Estimates, from a fitted model

At room temperature the ML-estimated fusion temperature of BiH6Br3O3 is approximately 452 K.